# ML estimates for possibly hypothetical materials (not first-principles results)

According to ML-r2SCAN meta-GGA, MgGeN2 (P4212) has a bulk modulus of 159 GPa.
According to ML-r2SCAN meta-GGA, Ba₃MgSr₂ (Cmmm) has a bulk modulus of 10.9 GPa.